Machine-learning estimates, not calculations

According to ML-predicted HSE06, Fe migration by the interstitial mechanism in HfO2 [P21/c] (monoclinic, charge +3) has a migration barrier of 3.29 eV.